Within ML-r2SCAN+U, NiInFeSe4 (space group Imma, orthorhombic) is found to have a maximum sphere-projected spin moment of 3.4 μB. a LiBr(100) [Fm-3m]/Mg3Nb6O11(10-10) [P-3m1] junction was studied in ML-r2SCAN+rVV10, where its shortest distance across the interface equals 1.8 Å. Within ML-r2SCAN, Sr3Mg3Nb4O16 (space group P-3c1) (at 300 K) is found to have an off-diagonal contribution to lattice thermal conductivity in percent of 23. Within ML-r2SCAN, Co2AlGe2 (space group P-3m1, trigonal) is found to have a reflectance at a wavelength of 550 nm of 45 %.